Estimates for ideal, clean interfaces

estimated r2SCAN+rVV10 run on P63/mmc Ti2GaC(0001) on P63/mcm Hf5Si3(10-10) finished: W_sep = 4.3 J m-2